A fitted model's guesses for known or invented materials:

[ML-DFT-r2SCAN] CaCu2Ni [#63]: interband part of Im ε(ω) at a photon energy of 0.75 eV = 43
[ML-r²SCAN, against HSE06's band edges] Mg2SiO4 [Pnma], P on O's site: depth of the deepest CTL from the closest band edge = 3.1 eV